All values below are estimates from a machine-learned model of what the named method would give, not calculations or measurements. Some random noise has been added.

The ML-predicted HSE06 result for the neutral-interstitial binding energy of a single sulfur interstitial attached to a dopant-vacancy complex of composition As2V in diamond-cubic Ge is about 3.09 eV.
At the ML-predicted r2SCAN level, the segregation energy (best interface site versus semiconductor bulk, negative values favour pile-up) for a substitutional zinc atom at the silicon (100) face beneath a layer of a-TaYO<sub>4</sub> (remark: an idealized interface; a learned potential made the glass) is -0.1 eV.
Applied to the defect in diamond cubic Si (Fd-3m) made by adding an interstitial chromium atom to the S3V cluster, ML-predicted HSE06 gives the capture energy (drop in energy on adding one neutral interstitial to the neutral cluster) as 1.2 eV.
For the interstitial detachment energy (cost of moving the added interstitial far from the cluster, all species neutral) of diamond cubic Si containing the Al_i defect attached to a complex of one vacancy and four N on adjoining lattice sites, ML-predicted HSE06 yields about 1.6 eV.
For the binding energy (positive if they attract) (between neutral defects) of Cd on Si's site next to Sn on Si's site in zinc-blende SiGe (F-43m, an ordered alloy), ML-predicted HSE06 yields 0.5 eV.
Estimated interstitial-to-cluster binding energy for a vacancy whose nearest neighbours include two C in diamond-cubic Ge (Fd-3m) with hafnium at an interstitial site attached (remark: all defects neutral) (ML-predicted HSE06): 5.89 eV.
We consider the defect in Si made by adding a single ruthenium interstitial to a monovacancy with two N substituted in its first shell (remark: all defects neutral), for which the ML-predicted HSE06 stepwise interstitial binding energy is about 1.9 eV.
The value we adopt for the ML-predicted HSE06 binding energy of the complex (positive if bound) for neutral defects of a complex of a Zn interstitial and vanadium at the Ge position in zinc-blende SiGe (an ordered alloy) is 1.7 eV.
The ML-predicted r2SCAN functional places the bulk-to-interface segregation energy for an extra nitrogen atom between lattice sites at the plane of contact between Ti<sub>2</sub>AlC and SiGe (100) (remark: an idealized interface) at -3.5 eV.
Here the association energy for neutral defects (isolated defects minus complex) for interstitial Ti next to interstitial Zr in hexagonal La2O3 (P-3m1) is given by ML-predicted HSE06 as 0.47 eV.
For a single Zn3V defect in diamond-cubic germanium (Fd-3m, No. 227) with interstitial platinum attached (remark: all defects neutral), we find the ML-predicted HSE06 binding energy of the added interstitial to be 3.0 eV.
At the ML-predicted r2SCAN level, the best-site segregation energy for the Ga_Si substitutional defect at an interface site in the Zr<sub>5</sub>Si<sub>3</sub>/silicon (111) stack (remark: an idealized interface) is -1.04 eV.
If you need the binding energy (positive if they attract) (between neutral defects) for a complex of a substitutional Pd impurity and a Cr interstitial (Pd(Ge)–Cr(i)) in α-germanium, ML-predicted HSE06 gives 1.8 eV.
Turning to interstitial H next to interstitial Ta in diamond cubic Si (Fd-3m), the ML-predicted HSE06 pair binding energy (isolated defects minus complex) for neutral pair from neutral constituents amounts to about 1.6 eV.
Turning to aluminum (001) on B-terminated aluminium diboride-type aluminum diboride (0001) with zirconium impurities at 1.3e15 cm⁻² where the two meet (remark: this method has passed no lab check, and failed one on pairs that react), the ML-predicted r²SCAN+rVV10 interfacial work of separation amounts to 3.41 J m-2.
Going by ML-predicted HSE06, the binding energy for neutral defects (energy cost of separating the pair) for a tantalum substitutional on aluminum neighboring a beryllium substitutional on aluminum (Ta(Al)–Be(Al)) in rhombohedral perovskite lanthanum aluminate should be 4.61 eV.
For Cu on Sn's site next to interstitial C in rutile SnO2 (P42/mnm), we find the ML-predicted HSE06 binding energy Eb (isolated defects minus complex) for neutral defects to be 3.3 eV.
